ML estimates (not calculations).

CaP [P-62m] was studied in ML-r2SCAN, where its vibrational energy at 0 K equals 39.4 meV atom⁻¹.